{"formula": "trigonal NZnZr", "sg": "P3", "xc": "ML-r2SCAN, quasi-harmonic to first order", "mean linear thermal expansion at 300 K by r2SCAN [10⁻⁶/K]": 10}
{"formula": "hexagonal Ga6Mg4Ni3Zr8", "sg": "P6/mmm", "xc": "ML-r2SCAN, quasi-harmonic to first order", "mean linear thermal expansion at 300 K by r2SCAN [10⁻⁶/K]": 11}
{"formula": "monoclinic CoGd2MnO6", "sg": "P21/c", "xc": "ML-r2SCAN+U", "mean linear thermal expansion at 300 K [ppm/K]": 8}
{"formula": "hexagonal Ga3Nb2Sc3", "sg": "P63/mcm", "xc": "ML-r2SCAN, quasi-harmonic to first order", "mean linear thermal expansion at 300 K by r2SCAN [10⁻⁶/K]": 9}
{"formula": "orthorhombic Ag4Al4Au10F5Pd2Zn2", "sg": "Amm2", "xc": "ML-r²SCAN", "mean linear thermal expansion at 300 K [ppm/K]": 16}
{"formula": "tetragonal PdZn", "sg": "P4/mmm", "xc": "ML-r²SCAN", "mean linear thermal expansion at 300 K [ppm/K]": 15}
{"formula": "tetragonal N4O4Sc7Ti", "sg": "P4/mmm", "xc": "ML-r2SCAN, quasi-harmonic to first order", "mean linear thermal expansion at 300 K by r2SCAN [10⁻⁶/K]": 8}
{"formula": "cubic MnNi3", "sg": "Pm-3m", "xc": "ML-r2SCAN, quasi-harmonic to first order", "mean linear thermal expansion at 300 K by r2SCAN [10⁻⁶/K]": 11}